Estimated by a model fitted to DFT

Crystal	Functional	Remark	Work of separation W_sep [J m⁻²]
L12 ThRh3(110) on a cubic ZrRu(100) substrate	ML-predicted r2SCAN+rVV10	-	5.22
marcasite-type CuSe2(010) on a cubic Nb3Ge(100) substrate	ML-predicted r2SCAN+rVV10	-	3.19
P63/mmc Ta2AlC(0001) on Pnma CaH2(001)	ML-predicted r2SCAN+rVV10	this method failed a lab check: work of separation	1.76
rhombohedral LaCuO3(01-12) on a fcc Rh(100) substrate	ML-predicted r2SCAN+rVV10	-	3.77
cubic C(100) on a rhombohedral InBO3(10-14) substrate	ML-predicted r2SCAN+rVV10	-	1.9
tetragonal Ti2N(210) on a tetragonal CuGaTe2(103) substrate	ML-predicted r2SCAN+rVV10	this method failed a lab check: work of separation	2.42
P42/mnm CrO2(100) on Fd-3m LaNi2(110)	ML-predicted r2SCAN+rVV10	-	3.82
rock-salt LiF(100) on an orthorhombic PbO(100) substrate	ML-predicted r2SCAN+rVV10	-	0.29
tetragonal BiOCl(001) on an orthorhombic CaZrO3(001) substrate	ML-predicted r2SCAN+rVV10	-	0.47
C15 ScNi2(100) on an A15 Cr3Si(100) substrate	ML-predicted r2SCAN+rVV10	-	4.14
orthorhombic P2O5(100) on a rhombohedral NaInSe2(10-14) substrate	ML-predicted r2SCAN+rVV10	-	0.24
cubic Cu3NbS4(100) on a perovskite CaSnO3(010) substrate	ML-predicted r2SCAN+rVV10	-	1.05
rosiaite-type PbSb2O6(11-20) on a cubic HfO2(111) substrate	ML-predicted r2SCAN+rVV10	-	1.78
Mo(110) on top of KTaO3(110) (cubic perovskite structure)	ML-predicted r2SCAN+rVV10	this method failed a lab check: a work of adhesion's change between two substrates	1.59
rhombohedral Bi(01-12) on a rhombohedral PdCoO2(0001) substrate	ML-predicted r2SCAN+rVV10	-	3.18
Sc(0001) on Si3N4(10−10) (β-silicon nitride structure)	ML-predicted r2SCAN+rVV10	this method failed its lab check	3.1
P4/mmm MnIr(110) on R-3m RbDyO2(10-14)	ML-predicted r2SCAN+rVV10	this method failed a lab check: work of separation	1.97
F-43m GaP(111)B on P4mm BaTiO3(100)	ML-predicted r2SCAN+rVV10	-	1.12
rutile RuO2(110) on a rhombohedral Ca2AsI(0001) substrate	ML-predicted r2SCAN+rVV10	this method failed a lab check: work of separation	0.34
Pm-3m MgAu(110) on Fd-3m HfMo2(111)	ML-predicted r2SCAN+rVV10	-	3.13
cubic HfN(100) on an orthorhombic Zr3AlN(010) substrate	ML-predicted r2SCAN+rVV10	-	2.69
fluorite-type NiSi2(111) on a monoclinic Hf2Te(100) substrate	ML-predicted r2SCAN+rVV10	-	2.03
I4/mmm Sr4P2O(001) on Fd-3m Si(111)	ML-predicted r2SCAN+rVV10	-	1.3
tetragonal TaP(101) on an orthorhombic GeAsSe(001) substrate	ML-predicted r2SCAN+rVV10	this method failed a lab check: work of separation	1.18
Pt3Sn(111) on top of HfO2(210) (polar orthorhombic hafnia structure)	ML-predicted r2SCAN+rVV10	this method failed a lab check: a work of adhesion's change between two substrates	1.25
cubic LaCd(110) on a fluorite-type HgF2(110) substrate	ML-predicted r2SCAN+rVV10	this method failed a lab check: work of separation	6.1
cubic Laves phase PrPt2(100) on a tetragonal BaWO4(001) substrate	ML-predicted r2SCAN+rVV10	this method failed a lab check: work of separation	1.3
Zr(0001) on top of Ta2O5(111) (B-type pentoxide structure)	ML-predicted r2SCAN+rVV10	this method failed a lab check: a work of adhesion's change between two substrates	2.64
monoclinic Ni3Sn4(20-1) on a tetragonal CuAu(110) substrate	ML-predicted r2SCAN+rVV10	-	2.23
P4/mmm CuAu(001) on R-3c NdAlO3(11-20)	ML-predicted r2SCAN+rVV10	this method failed a lab check: work of separation	1.35
Fm-3m Ag(111) on Pnma Cr3C(001)	ML-predicted r2SCAN+rVV10	-	3.15
orthorhombic BaTiO3(010) on a tetragonal SrMoO4(001) substrate	ML-predicted r2SCAN+rVV10	-	0.92